| Crystal | Space group | Case | Functional | Remark | Result |
|---|---|---|---|---|---|
| wurtz-kesterite Ag₂ZnSiS₄ | - | Cu_Zn | ML-r²SCAN with HSE06 band edges | further charges may be stable | (1+/0) thermodynamic transition level above the valence band edge 0.26 eV |
| BaLaCuS3 | Cmcm | - | ML-r2SCAN | - | E_f -1.98 eV atom⁻¹ |
| SrTl (111) on a PbI₂ (0001) [4H polytype] substrate | - | - | ML-r²SCAN+rVV10 | this method failed a lab check | separation work 0.66 J m⁻² |
| V₂AlC/3C-SiC (100) interface | - | - | ML-r2SCAN | - | interface energy 1.44 J m⁻² |
| Cu3Al | Pmmn | neutral Al vacancy, Al-rich | ML-r2SCAN | - | formation energy E_f 2.08 eV |
| junction between AlSb₀.₉₃₇₅P₀.₀₆₂₅ and AlSb₀.₅As₀.₅ on a (001) InP substrate | - | - | ML-HSE06 + spin-orbit coupling | this method failed a lab check | barrier height for holes going from AlP₀.₀₆₂₅Sb₀.₉₃₇₅ to AlAs₀.₅Sb₀.₅ 0.45 eV |
| BaAgSb (101̄0)/SrSe (100) interface | - | - | ML-r²SCAN+rVV10 with HSE06 band edges | - | barrier height for holes going from BaAgSb to SrSe 2.16 eV |
| 1L MoS₂ contacted by In (001) | - | - | ML-r²SCAN+rVV10 with HSE06 band edges | this method failed a lab check | Schottky barrier to the conduction band 0.34 eV |